These calculated values have been blurred a little, so none is exact.

If approximate HSE06 hybrid DFT is used for Lu on Hf's site next to Nb on Hf's site in monoclinic HfO2 (P21/c), the resulting binding energy (positive if they attract) (Lu_Hf(0) + Nb_Hf(+1) → Lu_Hf–Nb_Hf(+1)) is about 0.45 eV.
Method: approximate r2SCAN meta-GGA; property: binding energy (positive if they attract) (Be_Ga(+1) + Ti_Ga(+1) → Be_Ga–Ti_Ga(+2)); structure: a defect pair of beryllium substituting for gallium and titanium substituting for gallium in monoclinic gallium oxide (remark: the host may rearrange around Be_Ga–Ti_Ga(+2)); value: -0.3 eV.
For Al on Hf's site next to Ti on Hf's site in HfO2 (Pca21), we find the approximate r2SCAN meta-GGA binding energy (positive if they attract) (Al_Hf(-1) + Ti_Hf(0) → Al_Hf–Ti_Hf(-1)) to be 0.19 eV.
Approximate r2SCAN meta-GGA predicts the binding energy (positive if they attract) (Ge_Si(0) + Ti_Si(-1) → Ge_Si–Ti_Si(-1)) for a defect pair of germanium substituting for silicon and titanium substituting for silicon in beta-silicon nitride to be about 0.20 eV.
The approximate r2SCAN meta-GGA functional places the binding energy (positive if they attract) (Hf_Si(0) + Mg_Si(-2) → Hf_Si–Mg_Si(-2)) for a defect pair of hafnium substituting for silicon and magnesium substituting for silicon in β-silicon nitride at about -0.01 eV.
Applied to a defect pair of barium substituting for hafnium and the copper interstitial in monoclinic hafnium oxide (P2$_{1}$/c, No. 14), approximate HSE06 hybrid DFT gives the binding energy (positive if they attract) (Ba_Hf(-2) + Cu_i(+1) → Ba_Hf–Cu_i(-1)) as about 0.82 eV.
What does approximate HSE06 hybrid DFT give for the binding energy (positive if they attract) (F_O(+1) + Zr_La(0) → F_O–Zr_La(+1)) of a defect pair of fluorine substituting for oxygen and zirconium substituting for lanthanum in A-lanthanum oxide (remark: a level of Zr_La(0) may be missing)? about -0.3 eV.
When P on Si's site next to a vacancy of Si in diamond cubic Si (Fd-3m) is treated with approximate HSE06 hybrid DFT, the binding energy (positive if they attract) (P_Si(+1) + v_Si(-1) → P_Si–v_Si(0)) is about 1.45 eV.
